Formula & Method & Remark & φBp [eV] \\
\hline
ZnAl2Te4(100) contacted by Pt3Ge(101) & ML-r2SCAN+rVV10 with HSE06 band edges & this method failed a lab check & 0.64 \\
La2O2Se(0001) contacted by TaO2(110), fit 3 & ML-r2SCAN+rVV10 with HSE06 band edges & this method failed a lab check & 2.24 \\